Q: What does ML-DFT (r2SCAN) give for amorphous aluminum silicon oxynitride (Al0.55Si0.45O1.298N0.285) (remark: a learned potential made the glass)?
A: The energy of formation is -2.63 eV per atom.

Q: What does ML-DFT (r2SCAN) give for Cu2Zn3Ga3 [Pmmm]?
A: The G-modulus is 26.1 GPa.

Task: estimate the ML-r2SCAN+rVV10 with HSE06 band edges result for a MgO (100) [Fm-3m]/ZrGeTe4 (010) [Cmc2_1] stack.
Answer: valence-band edge of MgO above that of ZrGeTe4 -1.74 eV

Task: estimate the ML-r2SCAN+rVV10 result for LiSr2GaS4 [P2_1/m, #11] (at 300 K).
Answer: isotopically pure lattice thermal conductivity 1.49 W m-1 K-1

Q: What does ML-DFT (r2SCAN) give for Sr3Mg3Zn2Cu [P-62m, #189]?
A: The formation energy per atom is -0.09 eV per atom.

Task: estimate the ML-r2SCAN+rVV10 with HSE06 band edges result for a BaS (100) [Fm-3m]/ZnS (100) [F-43m] stack.
Answer: valence-band edge of BaS above that of ZnS -0.32 eV

Q: What does ML-r2SCAN+rVV10 give for the Bi2SeO6 homobilayer (remark: this method failed a lab check)?
A: The interfacial work of separation is 0.495 J m⁻².

Q: What does ML-DFT (r2SCAN) give for CaPt15Se16 [Fmm2, #42]?
A: The predicted electronic band gap is 0.32 eV.